Estimated by a model fitted to DFT

compound	symmetry	system	functional	remark	result
4H-SiC	P63mc	Be on Si's site next to S on Si's site	ML-estimated DFT-HSE06	-	binding energy of the complex (Be_Si²⁻ + S_Si²⁺ → (Be_Si–S_Si)⁰, > 0 is attractive) 2.11 eV
alpha-GaN	-	defect pair of the N self-interstitial and the Li interstitial	ML-predicted DFT-HSE06	shallow levels aren't counted	trap level E_t − E_v (0/1+) 1.72 eV
monoclinic HfO2	P21/c	Li on Hf's site next to Sn on Hf's site	estimated DFT-HSE06	-	binding energy of the complex (Fermi level in the middle of the gap, > 0 is attractive) 0.17 eV
monoclinic ZrO2	P21/c	Na on Zr's site next to Nb on Zr's site	ML-estimated DFT-HSE06	shallow levels aren't counted	trap level E_t − E_v (4−/3−) 5.09 eV
alpha-Al2O3	-	defect pair of Mo at the Al position and Cl at the O position	estimated DFT-HSE06	-	binding energy of the complex (Cl_O¹⁺ + Mo_Al¹⁻ → (Cl_O–Mo_Al)⁰, > 0 is attractive) 1.14 eV
Ge	Fd-3m	Br migration by the interstitial mechanism, diamond-cubic, charge -1	ML-DFT-HSE06	-	migration barrier 1.17 eV
β-Ga2O3	C2/m	defect pair of the Co interstitial and Cl at the O position	ML-DFT-HSE06	shallow levels aren't counted	trap level E_t − E_v (2+/3+) 2.09 eV
low quartz (O2Si)	-	defect pair of an O vacancy and Fe at the Si position	ML-estimated DFT-HSE06	-	binding energy of the complex (Fermi level at the conduction band minimum, > 0 is attractive) 0.69 eV